Properties predicted by machine learning for possibly hypothetical materials (not simulated directly)

ML-BEEF-vdW, on RPBE's structures run on Ti₃AlGaGe₇ [Pmm2, No. 25], (001) face finished: adsorption energy of N by BEEF-vdW = -0.05 eV
ML-RPBE run on Sm2Ti5InMo3N11 [I4/mmm], (001) surface finished: adsorption energy of OH by RPBE = -0.48 eV
ML-RPBE run on Tb₅GeTe₄ [C2/m, No. 12], (10-1) face finished: adsorption energy of H by RPBE = 0.12 eV
an ML model of the study of adsorption in HSE06+D4 (starting from r2SCAN+rVV10's structures) run on Be2InAgS5 [P-1], (010) surface finished: adsorption energy of CO by HSE06+D4 = -0.65 eV
ML-RPBE run on Ti₃Co₃PtAlSi₄ [R3m, No. 160], (11-20) face finished: adsorption energy of S by RPBE = -2.46 eV
an ML model of the study of adsorption in HSE06+D4 (starting from r2SCAN+rVV10's structures) run on MgBe₂Te₃ [Cc, No. 9], (010) face finished: adsorption energy of S by HSE06+D4 = -0.03 eV
an ML model of the study of adsorption in HSE06 (starting from r2SCAN's structures) run on LaMgAl2In10 [Pm], (001) surface finished: adsorption energy of H by HSE06 = 0.21 eV
an ML model of the study of adsorption in HSE06 (starting from r2SCAN's structures) run on Mo3As [Pm-3n], (100) surface finished: adsorption energy of CO by HSE06 = -1.94 eV
ML-r²SCAN run on ThAlS [P4/nmm, No. 129], (103) face finished: adsorption energy of H2O by r2SCAN = -0.81 eV
ML-r²SCAN run on Sc6NbGa5 [P2/m], (20-1) surface finished: adsorption energy of F by r2SCAN = -2.92 eV
ML-RPBE run on MnSc₂N₂ [I4/mmm, No. 139], (210) face finished: adsorption energy of O by RPBE = -1.74 eV
an ML model of the study of adsorption in HSE06 (starting from r2SCAN's structures) run on CsY₃Ag₂Te₆ [C2/m, No. 12], (10-1) face finished: adsorption energy of CO by HSE06 = -0.47 eV
ML-r²SCAN run on CoPdCu [Pmmn, No. 59], (021) face finished: adsorption energy of F by r2SCAN = -0.64 eV
ML-RPBE run on Pt4SiAs [Pnma], (121) surface finished: adsorption energy of N by RPBE = 0.84 eV
ML-RPBE run on Ag3Au2Sn [R32], (10-17) surface finished: adsorption energy of C by RPBE = 4.32 eV
an ML model of the study of adsorption in HSE06 (starting from r2SCAN's structures) run on TiSi [Pnma], (210) surface finished: adsorption energy of S by HSE06 = -1.63 eV